Surrogate-model predictions for real and hypothetical materials (not simulated directly):

Formula  Functional  Remark  Electron barrier [eV]
SiGe/a-Si0.8Al0.2O0.76N0.76 interface  ML-r²SCAN with hybrid band edges  a learned potential made the glass; this method failed a lab check  2.6
1L MoTe2/a-Ta0.9Pr0.1O2.4 interface  ML-r²SCAN with hybrid band edges  a learned potential made the glass; this method failed a lab check; 4f levels left out  0.6
amorphous Sr0.7Nb0.3O1.45 on GaN  ML-r²SCAN with hybrid band edges  a learned potential made the glass; this method failed a lab check  1.5
InGaAs2/a-Si0.9Sr0.1O1.63N0.18 interface  ML-r²SCAN with hybrid band edges  a learned potential made the glass; this method failed a lab check  4.1
SiGe/a-Si0.7Al0.3O1.35N0.34 interface  ML-r²SCAN with hybrid band edges  a learned potential made the glass; this method failed a lab check  2.9
amorphous NbLuO4 on Si  ML-r²SCAN with hybrid band edges  a learned potential made the glass; this method failed a lab check  0.6
1L WSe2/a-Hf0.7Zn0.3O1.7 interface  ML-r²SCAN with hybrid band edges  a learned potential made the glass; this method failed a lab check  1.4
GaN/a-Sr0.6Ta0.4O1.6 interface  ML-r²SCAN with hybrid band edges  a learned potential made the glass; this method failed a lab check  1.8
InAs/a-TmBO3 interface  ML-r²SCAN with hybrid band edges  a learned potential made the glass; this method failed a lab check; 4f levels left out  4.2
1L WS2/a-SrSiO3 interface  ML-r²SCAN with hybrid band edges  a learned potential made the glass; this method failed a lab check  3.2
1L WS2/a-Lu0.8Ti0.2O1.6 interface  ML-r²SCAN with hybrid band edges  a learned potential made the glass; this method failed a lab check  2.5
4H-SiC/a-AlO0.91N0.39 interface  ML-r²SCAN with hybrid band edges  a learned potential made the glass; this method failed a lab check  0.6